{"formula": "amorphous La–Al–N–H (44 at.% La, 28 at.% Al, 13 at.% N and 15 at.% H, 2.369 g/cc)", "xc": "ML-r²SCAN", "remark": "a learned potential made the glass", "low-frequency dielectric constant": 18.2}
{"formula": "RhPtAgIn", "sg": "F-43m, cubic", "case": "(111) face", "xc": "ML-r²SCAN", "work function φ [eV]": 4.59}
{"formula": "F-43m CdS(110) with a Fd-3m ZnRh2O4(110) overlayer", "xc": "ML-r2SCAN+rVV10", "remark": "this method failed a lab check", "work of separation per unit area [J/m^2]": 1.82}
{"formula": "stannous pyrophosphate", "sg": "P21/c, monoclinic", "xc": "ML-r2SCANh", "remark": "without LO-TO splitting", "maximum zone-center phonon frequency (no LO-TO splitting) [cm^-1]": 1233}
{"formula": "ZnGe", "sg": "P4/mmm, tetragonal", "xc": "ML-r2SCAN+rVV10", "formation enthalpy [eV atom⁻¹]": 0.23}
{"formula": "Li2Cu(NO3)4", "sg": "P21/c, monoclinic", "case": "lithium vacancy (V_{Li}) diffusion, ion charge: 1, path: the easiest", "xc": "ML-r2SCAN on a learned potential's paths", "migration energy [eV]": 0.63}
{"formula": "Nb2V9Co2Mo4W3", "sg": "P-1, triclinic", "xc": "ML-r²SCAN", "formation enthalpy [eV atom⁻¹]": -0.08}
{"formula": "Ibam Ba2ZnAs2(010) with an I4/mmm Pt2Si(101) overlayer", "xc": "ML-r2SCAN+rVV10", "remark": "this method failed a lab check", "work of separation per unit area [J/m^2]": 1.39}
{"formula": "Cs2Rb3InBr6", "sg": "C2/m", "xc": "ML-r2SCAN+rVV10", "average electron effective mass [m_0]": 0.78}
{"formula": "MoCuGe", "sg": "P63/mmc, hexagonal", "case": "Ge–Cu exchange defect, charge: 0", "xc": "ML-r²SCAN", "formation energy of a pair of neighbouring anti-site defects [eV]": 1.22}
{"formula": "LaInO3(010)–K(110) interface", "xc": "ML-r2SCAN+rVV10", "remark": "this method failed a lab check", "interface separation energy [J/m^2]": 1.63}
{"formula": "Y2MoO6", "sg": "I41/acd, tetragonal", "case": "yttrium self-interstitial", "xc": "ML-r2SCAN with HSE06 band edges", "remark": "further charges may be stable", "(0/+) level relative to the valence band maximum [eV]": 2.92}
{"formula": "4H-structured SiC(11−20)–Ni(001) interface", "xc": "ML-r2SCAN+rVV10 with HSE06 band edges", "Schottky barrier to the conduction band [eV]": 1.63}
{"formula": "R-3m NaInS2(10-14) with a P63/mmc BaNiO3(11-20) overlayer", "xc": "ML-r2SCAN+rVV10", "remark": "this method failed a lab check", "work of separation per unit area [J/m^2]": 0.80}
{"formula": "TaScGeC", "sg": "P-3m1, trigonal", "xc": "ML-r²SCAN", "formation enthalpy [eV atom⁻¹]": -0.73}
{"formula": "LaSiC6", "sg": "P2/m", "case": "neutral Si vacancy, Si-rich", "xc": "ML-r²SCAN", "defect formation energy [eV]": 1.42}